Task: estimate the ML-r²SCAN with HSE06 band edges result for the ScAg–AlSb (110) interface (remark: this method failed a lab check).
Answer: electron barrier 0.70 eV

Q: What does ML-r²SCAN with HSE06 band edges give for the IrO2–c-BN (001) interface (remark: this method failed a lab check)?
A: The electron barrier is 4.35 eV.